Values estimated by a neural network for known or invented materials:

KTaO3/SrSnO3 on PrScO3(001) by an ML model of a dielectric-dependent hybrid with spin–orbit coupling (remark: this method failed a lab check) → hole barrier from the first layer into the second 0.52 eV
interface of lanthanum gallate with silver antimonate on LSAT(001) by an ML model of a dielectric-dependent hybrid with spin–orbit coupling (remark: this method failed a lab check) → hole barrier from the first layer into the second -0.79 eV
Sr0.5Pb0.5Hf0.25Ge0.75O3/YAl0.75In0.25O3 on Sr0.5Pb0.5Hf0.25Ge0.75O3(001) by an ML model of a dielectric-dependent hybrid with spin–orbit coupling (remark: this method failed a lab check) → hole barrier from the first layer into the second 0.91 eV
interface of β-Al1.25Ga0.75O3 with β-Ga2O3 on β-Al0.25Ga1.75O3(010) by an ML model of a dielectric-dependent hybrid with spin–orbit coupling (remark: this method failed a lab check) → hole barrier from the first layer into the second -0.06 eV
interface of YGa0.25Lu0.75O3 with SrHf0.5Ti0.5O3 on PbHfO3(001) by an ML model of a dielectric-dependent hybrid with spin–orbit coupling (remark: this method failed a lab check) → hole barrier from the first layer into the second 0.45 eV
LaScO3/NaSbO3 on Ca0.5Pb0.5Zr0.5Ge0.5O3(001) by an ML model of a dielectric-dependent hybrid with spin–orbit coupling (remark: this method failed a lab check) → hole barrier from the first layer into the second 0.72 eV
interface of La0.5Y0.5Sc0.25In0.75O3 with La0.5Bi0.5In0.5Y0.5O3 on Ba0.5Sr0.5Hf0.25Sn0.75O3(001) by an ML model of a dielectric-dependent hybrid with spin–orbit coupling (remark: this method failed a lab check) → hole barrier from the first layer into the second -0.70 eV
interface of sodium antimonate with CaHf0.25Sn0.75O3 on AgNbO3(001) by an ML model of a dielectric-dependent hybrid with spin–orbit coupling (remark: this method failed a lab check) → hole barrier from the first layer into the second -0.13 eV
KTa0.5Nb0.5O3/LaAl0.75Y0.25O3 on SrHfO3(001) by an ML model of a dielectric-dependent hybrid with spin–orbit coupling (remark: this method failed a lab check) → hole barrier from the first layer into the second 0.19 eV
interface of LaAl0.75Y0.25O3 with KTa0.5Nb0.5O3 on SrTiO3(001) by an ML model of a dielectric-dependent hybrid with spin–orbit coupling (remark: this method failed a lab check) → hole barrier from the first layer into the second 0.06 eV
β-AlGaO3/β-AlIn0.25Ga0.75O3 on β-Al1.25In0.25Ga0.5O3(010) by an ML model of a dielectric-dependent hybrid with spin–orbit coupling (remark: this method failed a lab check) → hole barrier from the first layer into the second 0.07 eV
interface of strontium stannate with CaZr0.5Sn0.5O3 on BiAl0.25Sc0.75O3(001) by an ML model of a dielectric-dependent hybrid with spin–orbit coupling (remark: this method failed a lab check) → hole barrier from the first layer into the second -0.05 eV
β-Al1.25In0.25Ga0.5O3/β-Al0.25Ga1.75O3 on β-Al0.25In0.25Ga1.5O3(001) by an ML model of a dielectric-dependent hybrid with spin–orbit coupling (remark: this method failed a lab check) → hole barrier from the first layer into the second -0.23 eV
interface of BaSn0.5Ge0.5O3 with PbHf0.25Sn0.75O3 on BaZr0.25Ti0.75O3(001) by an ML model of a dielectric-dependent hybrid with spin–orbit coupling (remark: this method failed a lab check) → hole barrier from the first layer into the second -0.70 eV
interface of silver antimonate with Sr0.5Pb0.5HfO3 on SrTiO3(001) by an ML model of a dielectric-dependent hybrid with spin–orbit coupling (remark: this method failed a lab check) → hole barrier from the first layer into the second -0.34 eV
interface of Ba0.5Ca0.5Zr0.5Hf0.5O3 with Sr0.5Ca0.5HfO3 on Ba0.5Sr0.5ZrO3(001) by an ML model of a dielectric-dependent hybrid with spin–orbit coupling (remark: this method failed a lab check) → hole barrier from the first layer into the second 0.03 eV